Surrogate-model predictions

{"formula": "Fd-3m LaNi2(100) covered by Pm-3m TiTc(111)", "xc": "ML-r²SCAN+rVV10", "work of separation [J/m²]": 3.6}
{"formula": "Pm-3m MgPd(110) on P42/mnm GeO2(101)", "xc": "ML-r²SCAN+rVV10", "remark": "this method failed a lab check: work of separation", "work of separation [J/m²]": 2.2}